Learned estimates of DFT results

- aluminum niobate (AlNbO4) (C2/m, no. 12), N substitutional on O, in the growth that favours it most: ML-r2SCAN with HSE06 band edges (remark: further charges may be stable) formation energy with Fermi level at valence band top (charge -1) 4.98 eV
- Cu2ZnN (Cmcm): ML-r2SCAN meta-GGA largest spin moment within a sphere 0.30 μB